Compound; Space group; Method; C11 [GPa]
AgWO₂; P2/m; ML-r2SCAN; 272
Ba₂TbZn₈Au₉; P2₁/m; ML-r2SCAN; 116
YInNi₁₁; C2/m; ML-r2SCAN; 284
Ca₂N₂S; P1̄; ML-r2SCAN; 117
MgGa₂TeO₆; C2/c; ML-r2SCAN; 180
CoPdGe; Pnma; ML-r2SCAN; 223
SnSi7O16; P3121; ML-r2SCAN; 79
Ta2Si; Pmn21; ML-r2SCAN; 390